# Estimates from a network trained on simulations for materials that may not exist

a-Te₀.₅₄Si₀.₂₂Ge₀.₂₁Sn₀.₀₃ | ML-r²SCAN with HSE06's shift (remark: a learned potential made the glass; this method failed a lab check) | estimated optical band gap (Tauc) 0.76 eV
amorphous Ge80Ga12Y5Ba3 oxide | ML-r²SCAN with HSE06's shift (remark: a learned potential made the glass; this method failed a lab check) | estimated optical band gap (Tauc) 4.48 eV
amorphous Zr38Hf33Al29 oxide | ML-r²SCAN with HSE06's shift (remark: a learned potential made the glass; this method failed a lab check) | estimated optical band gap (Tauc) 5.33 eV
amorphous HfSiAlLaOxNy (Hf:Si:Al:La = 72:10:10:8, O:N = 55:45) | ML-r²SCAN with HSE06's shift (remark: a learned potential made the glass; this method failed a lab check) | estimated optical band gap (Tauc) 3.54 eV